Surrogate-model predictions

{"compound": "Im-3m W(100) grown on P63/mmc WS2(0001)", "method": "surrogate r²SCAN+rVV10", "remark": "this method failed a lab check: work of separation", "work of separation [J m⁻²]": 1.7}
{"compound": "Pmn21 TaIrTe4(001) grown on Fm-3m Li2S(110)", "method": "surrogate r²SCAN+rVV10", "remark": "this method failed a lab check: work of separation", "work of separation [J m⁻²]": 0.3}
{"compound": "Fm-3m Rh(111) grown on Pm-3m SrTl(111)", "method": "surrogate r²SCAN+rVV10", "work of separation [J m⁻²]": 2.81}
{"compound": "I4/mmm WSi2(101) grown on Fm-3m K2Se(110)", "method": "surrogate r²SCAN+rVV10", "remark": "this method failed a lab check: work of separation", "work of separation [J m⁻²]": 0.75}
{"compound": "Pmn21 WTe2(001) on Fm-3m PbS(100)", "method": "surrogate r²SCAN+rVV10", "remark": "this method failed a lab check: work of separation", "work of separation [J m⁻²]": 0.33}
{"compound": "P63/mmc Hf2S(0001) grown on Pnnm Pd2B(101)", "method": "surrogate r²SCAN+rVV10", "work of separation [J m⁻²]": 4.34}
{"compound": "P63/mmc Sr(10-11) grown on I4/mcm CuAl2(110)", "method": "surrogate r²SCAN+rVV10", "work of separation [J m⁻²]": 1.8}
{"compound": "Cmcm NbB(001) grown on P63/mmc AuSn(10-10)", "method": "surrogate r²SCAN+rVV10", "work of separation [J m⁻²]": 2.51}